compound & space group & system & functional & remark & result \\
\hline
Ba$_{2}$HfO$_{4}$ & I4/mmm, no. 139 & niobium dopant on a hafnium site & ML-DD-RSH-CAM & further charges may be stable & E(1+/0) - E$_{VBM}$ 4.4 eV \\
ScPt2Si2 & P4/nmm & - & ML-r2SCAN & - & predicted band gap E$_{g}$ 0.0 eV \\
Na$_{5}$GeP$_{3}$ & P2$_{1}$/c, no. 14 & - & ML-r²SCANh & without LO-TO splitting & ω$_{max}$(Γ) 390 1/cm \\
CuAu(101) on Ga2O3(11−20) (corundum structure) & - & - & ML-r²SCAN+rVV10 with HSE06 band edges & - & n-type Schottky barrier 0.9 eV \\
(001) Ca$_{2}$Ir$_{2}$Cu surface & Immm, no. 71 & - & ML-r2SCAN & - & work function Φ 1.8 eV \\
a-B$_{17}$Co$_{32}$Fe$_{51}$ & - & - & ML-r2SCAN & a learned potential made the glass & dens. 7.8 g/cm^3 \\
(201) Sc$_{2}$TiSnN surface & P4/mmm, no. 123 & - & ML-r2SCAN & - & H adsorption energy (r2SCAN) -1.1 eV \\
CdNi gate on zirconia & - & - & ML-r2SCAN & a learned potential made the glass & work of separation W$_{sep}$ without relaxation 0.7 J m-2 \\
Yb4As2O & I4/mmm & - & ML-r2SCAN & - & E$_{form}$ -1.9 eV per atom \\
Ba$_{3}$Mn$_{2}$P$_{4}$ & C2/c, no. 15 & - & ML-r2SCAN & - & predicted band gap E$_{g}$ 0.0 eV \\
non-crystalline S$_{18}$Sb$_{8}$Se$_{74}$ & - & - & ML-r2SCAN & a learned potential made the glass & low-frequency dielectric constant 9 \\
double-layer HgPSe$_{3}$ & - & - & ML-r²SCAN+rVV10 & this method failed a lab check & work of separation 0.27 J m-2 \\
ZnV2S6 & C2/m & - & ML-r2SCAN & - & effective mass of electrons 1.6 m₀ \\
CaMnAl$_{6}$W$_{4}$ & P-62m, no. 189 & - & ML-r2SCAN & - & shear modulus 83 GPa \\
LiCo6Ge6 & P6/mmm & neutral Co vacancy, Co-rich & ML-r2SCAN & - & formation energy E$_{f}$ 0.6 eV \\
(10-10) Ti$_{2}$InN MAX phase surface & - & - & ML-r²SCAN+rVV10 & - & work function Φ 3.9 eV \\
junction between Al$_{0.4375}$Ga$_{0.5625}$As$_{0.5625}$P$_{0.4375}$ and Al$_{x}$Ga$_{1-x}$P (x = 0.6875), pseudomorphic on AlP(001) & - & - & ML-HSE06 + spin-orbit coupling & this method failed a lab check & conduction-band edge of Al$_{0.6875}$Ga$_{0.3125}$P above that of Al$_{0.4375}$Ga$_{0.5625}$As$_{0.5625}$P$_{0.4375}$ -0.2 eV \\
(331) ordered Cd$_{0.125}$Hg$_{0.875}$Se surface & F-43m, no. 216 & - & ML-r2SCAN & - & surface energy γ 0.2 J m-2 \\
amorphous Lu55La38Si7 oxynitride with 41% N & - & - & ML-r²SCAN with HSE06's shift & a learned potential made the glass; this method failed a lab check & predicted Tauc-plot optical bandgap 3.1 eV \\
body-centered tetragonal In & - & dilute Ge dopant & ML-r2SCAN & - & dissolution energy from the elemental solute 0.7 eV \\
Nd$_{3}$W$_{2}$N$_{6}$ & I4/mmm, no. 139 & - & ML-r2SCAN & - & E$_{form}$ -1.3 eV per atom \\
LiZr2AlO & R32 & (11-23) surface & ML-r2SCAN & - & surface energy γ 1.5 J m-2 \\
Ba$_{3}$MoSn$_{2}$O$_{9}$ & P-3m1, no. 164 & - & ML-r²SCAN+U & - & effective mass of electrons 4 m₀ \\
BaAl2Se2S2 & Cccm & - & ML-r²SCAN and r²SCAN+rVV10 & - & static dielectric constant 8 \\